None of the values below was calculated or measured; each is a machine-learned estimate of what the named method would yield. Some random noise has been added.

ML-estimated DFT-HSE06 predicts the interstitial detachment energy (cost of moving the added interstitial far from the cluster, all species neutral) for interstitial Cu attached to the vacancy-dopant cluster B2V in diamond-cubic Ge (Fd-3m) to be 3.0 eV.
The interfacial segregation energy (energy at the preferred interface site, taking the semiconductor interior as zero) obtained with ML-estimated DFT-r2SCAN for the LaC2/Si(100) heterointerface hosting the Cr_i defect (remark: an idealized interface) is -1.2 eV.
At the ML-estimated DFT-HSE06 level, the interstitial detachment energy (cost of moving the added interstitial far from the cluster, all species neutral) for one O atom in an interstitial position attached to a single C3V defect in Ge (germanium) is 1.6 eV.
The work of adhesion (energy per area to part the interface into relaxed surfaces, leaving the impurity where the energy is lower) obtained with ML-estimated DFT-r2SCAN for the Ir(111)/ZrO2(001) (baddeleyite type) stack with 1.2e15 atoms/cm² of F between the layers (remark: not checked against measurements) is 1.2 J m⁻².
Modelling interstitial Sc at an interface site in the Cu (fcc)/Si(100) stack (remark: an idealized interface) with ML-estimated DFT-r2SCAN, one finds that the interface segregation energy (lowest-energy interface site minus semiconductor bulk site) is -2.1 eV.
For a Li interstitial defect adjacent to Cr on a lattice site in cubic diamond (C), we find the ML-estimated DFT-HSE06 Eb (neutral pair from neutral constituents, positive = bound) to be 3.67 eV.
Using ML-estimated DFT-HSE06, we find that the binding energy (positive if they attract) (between neutral defects) for interstitial Al next to interstitial Zr in tetragonal SrTiO3 (I4/mcm) is 0.0 eV.
ML-estimated DFT-r2SCAN segregation energy (negative when the best interface site is more stable than a site inside the semiconductor) for interstitial Li sitting between the Ir film and the Si(110) surface (remark: an idealized interface): about -0.8 eV.
The binding energy of the complex (neutral defects, energy released on pairing) that ML-estimated DFT-HSE06 assigns to C at the Se position adjacent to C at the Se position in 2H-WSe2 is 0.92 eV.
